Estimated by a model fitted to DFT

## bulk hexagonal BN, complex of the Sb-on-B substitution and the N-on-B substitution at nearest-neighbour separation
estimated HSE06 results
binding energy (positive if they attract) (Fermi level at the conduction band's bottom): 1.56 eV

## monoclinic ZrO2, interstitial Na beside a F atom occupying an O site
ML-HSE06 results
binding energy (positive if they attract) (F_O(0) + Na_i(0) → F_O–Na_i(0)): 0.42 eV

## 4H-SiC, N on C's site next to interstitial Na
ML-predicted HSE06 results
binding energy (positive if they attract) (N_C(+1) + Na_i(+1) + 2 e⁻ → N_C–Na_i(0)): 0.45 eV

## monoclinic HfO2, first-neighbour pair formed by the Cu_i defect and an interstitial Be atom
ML-predicted HSE06 results
binding energy (positive if they attract) (Be_i(0) + Cu_i(-1) → Be_i–Cu_i(-1)): 0.65 eV